Estimates, from a fitted model

ML-estimated mean atomic volume [Å³]:
K<sub>2</sub>Ca<sub>4</sub>B<sub>12</sub>O<sub>23</sub>, 11.54
C2H8SbO4N4Cl, 10.70
CsSb3SeO4F8, 17.17
CsHgC<sub>3</sub>O<sub>3</sub>As<sub>3</sub>, 22.3
monoclinic Ga<sub>3</sub>Co<sub>27</sub>B<sub>14</sub> (P2<sub>1</sub>/m), 9.30
CuAgP3O9, 12.14
Zn1.4Pd0.6Hg2H2Se2O11, 13.05
Rb<sub>3</sub>As<sub>3</sub>H<sub>5</sub>N, 21.6